## BiZnO2F (P4mm)
ML-hybrid DFT (HSE06) results
estimated E_gap: 2.94 eV

## holmium nickel cerium oxide HoNiCeO6 (P-31c)
ML-hybrid DFT (HSE06) results
remark: 4f levels left out
estimated E_gap: 2.44 eV

## Pb4Ti3VSe12 (C2/c)
ML-hybrid DFT (HSE06) results
estimated E_gap: 0.36 eV

## Zr7Cd7TeO23 (P-1)
ML-hybrid DFT (HSE06) results
estimated E_gap: 2.89 eV

## magnesium tantalum gallium oxide Mg2Ta4Ga4O11 (R3m)
ML-hybrid DFT (HSE06) results
estimated E_gap: 0.40 eV

## NiSrAlNbO6 (F-43m)
ML-PBE0 results
estimated E_gap: 5.17 eV

## Rb4CaTa3O12 (Cmcm)
ML-hybrid DFT (HSE06) results
estimated E_gap: 0.45 eV

## MgMnSb2S4Br2 (C2/m)
ML-hybrid DFT (HSE06) results
estimated E_gap: 2.35 eV